Estimated by a model fitted to DFT

| Compound | Method | Remark | Ideal work of separation [J/m²] |
|---|---|---|---|
| Fm-3m NiSi2(110) on Pnma YF3(010) | ML-estimated r2SCAN+rVV10 | this method failed a lab check: work of separation | 0.29 |
| tetragonal FeNi(001) covered by fcc Ac(100) | ML-estimated r2SCAN+rVV10 | - | 2.38 |
| cubic ZrRh3(100) covered by cubic FeCo(110) | ML-estimated r2SCAN+rVV10 | - | 4.24 |
| rhombohedral Ni3S2(10-11) covered by cubic YPd3(110) | ML-estimated r2SCAN+rVV10 | - | 2.23 |
| bcc Nb(111) covered by cubic Fe(111) | ML-estimated r2SCAN+rVV10 | - | 4.78 |
| CoAl(110) on top of B-terminated aluminium diboride-type MgB2(0001) | ML-estimated r2SCAN+rVV10 | this method has passed no lab check, and failed one on pairs that react | 4.77 |
| rock-salt LiI(100) covered by orthorhombic Cu3Sn(001) | ML-estimated r2SCAN+rVV10 | this method failed a lab check: work of separation | 0.3 |
| tetragonal PbClF(001) covered by cubic GeTe(110) | ML-estimated r2SCAN+rVV10 | - | 0.35 |
| Pm-3m VIr3(111) on Pnma BaCO3(100) | ML-estimated r2SCAN+rVV10 | this method failed a lab check: work of separation | 0.9 |
| tetragonal Hf5Te4(110) covered by cubic DyH2(110) | ML-estimated r2SCAN+rVV10 | - | 1.24 |
| Fm-3m PmPo(100) on P-6m2 TaN(10-10) | ML-estimated r2SCAN+rVV10 | - | 1.5 |
| cubic AlP(100) covered by tetragonal Pd4Se(001) | ML-estimated r2SCAN+rVV10 | this method failed a lab check: work of separation | 3.47 |
| tetragonal ZnGeAs2(110) covered by bcc Ra(110) | ML-estimated r2SCAN+rVV10 | this method failed a lab check: work of separation | 1.46 |
| cubic CoO(100) covered by tetragonal ScVO4(100) | ML-estimated r2SCAN+rVV10 | - | 0.79 |
| orthorhombic PbBr2(001) covered by B2 TbMg(111) | ML-estimated r2SCAN+rVV10 | this method failed a lab check: work of separation | 2.02 |
| Fm-3m SrS(100) on Fm-3m Tl2PtCl6(100) | ML-estimated r2SCAN+rVV10 | - | 0.32 |
| trigonal SiO2(10-11) covered by cubic RbAu(110) | ML-estimated r2SCAN+rVV10 | - | 1.51 |
| cubic Ag3PO4(110) covered by cubic CdSe(110) | ML-estimated r2SCAN+rVV10 | - | 0.79 |
| P21/m Nb2Se3(10-1) on Fm-3m Li2S(110) | ML-estimated r2SCAN+rVV10 | this method failed a lab check: work of separation | 0.39 |
| perovskite LaRhO3(100) covered by tetragonal CoPt(001) | ML-estimated r2SCAN+rVV10 | this method failed a lab check: work of separation | 3.15 |
| cubic SrHg(100) covered by fcc Al(110) | ML-estimated r2SCAN+rVV10 | - | 1.74 |
| tetragonal CuGaTe2(110) covered by cubic TmAu(110) | ML-estimated r2SCAN+rVV10 | this method failed a lab check: work of separation | 1.59 |
| Cmcm LaRh(010) on Pnma Ca2Si(001) | ML-estimated r2SCAN+rVV10 | this method failed a lab check: work of separation | 1.16 |
| Pm-3m RuAl(110) on Pmmn Cu3Al(100) | ML-estimated r2SCAN+rVV10 | - | 3.8 |